Estimated by a model fitted to DFT

estimated HSE06 run on Hf0.5Zr0.5O2 in hafnia's polar orthorhombic form, with Hf and Zr in alternate (001) planes, Sr_Zr-Zr_i pair (remark: shallow levels aren't counted) finished: -2/-3 thermodynamic level (from VBM) = 5.25 eV
surrogate HSE06 run on θ-Al2O3, Si-on-O substitution adjacent to a single Be atom replacing Al (remark: shallow levels aren't counted) finished: E(+3/+1) − E_VBM = 2.74 eV
surrogate HSE06 run on m-ZrO2, Ga on Zr's site next to interstitial Na (remark: shallow levels aren't counted) finished: position of the +1/0 level above the VBM = 0.58 eV
estimated HSE06 run on bixbyite In2O3, Fe on the In sublattice in the first coordination shell of N at a site normally held by O (remark: shallow levels aren't counted) finished: transition level above valence band (+2/+1) = 1.93 eV
surrogate HSE06 run on 4H-SiC, Li at an interstitial site with the S-on-C substitution as its nearest neighbour (remark: shallow levels aren't counted) finished: (+3/+1) level measured from the valence band maximum = 1.7 eV
ML-predicted HSE06 run on monoclinic HfO2 [P21/c], nearest-neighbour pair of W on the Hf sublattice and one As atom in place of a host O atom (remark: shallow levels aren't counted) finished: -2/-3 level relative to the VBM = 5.58 eV
ML-predicted HSE06 run on CaF2 [Fm-3m], Ag_Ca-Cr_i pair (remark: shallow levels aren't counted) finished: +2/+1 ionization level above the VBM = 2.45 eV
ML-estimated HSE06 run on β-Ga2O3, nearest-neighbour pair of an extra Li atom between lattice sites and a vacancy on the Ga sublattice (remark: shallow levels aren't counted) finished: -1/-2 ionization level above the VBM = 1.71 eV
ML-estimated HSE06 run on zinc-blende InP, complex of Ag replacing an In atom and an extra, interstitial Fe atom (remark: shallow levels aren't counted) finished: transition level above valence band (0/-1) = 0.89 eV
ML-HSE06 run on wurtzite GaN [P63mc], Nb-on-Ga substitution directly beside La at a site normally held by Ga (remark: shallow levels aren't counted) finished: +2/+1 ionization level above the VBM = 2.14 eV
estimated HSE06 run on wurtzite AlN [P63mc], nearest-neighbor pair of a Si_N substitution and a Li atom occupying an Al site (remark: shallow levels aren't counted) finished: energy of the +4/+3 transition above the valence band top = 0.79 eV
ML-predicted HSE06 run on low quartz (SiO2), B-on-Si substitution adjacent to one I atom in place of a host O atom (remark: shallow levels aren't counted) finished: ε(+1/0) − E_V = 2.16 eV